Mg2Nb4Zn3Cu3 (Pm-3); ML-r2SCAN; bulk modulus B0 132 GPa
Ba5Te4Se (Immm); ML-r2SCAN+rVV10; bulk modulus B0 34.3 GPa
Bi2Rh2Al2S9 (Pbam); ML-r2SCAN; bulk modulus B0 45.6 GPa
Sc3As2Se (Immm); ML-r2SCAN; bulk modulus B0 91 GPa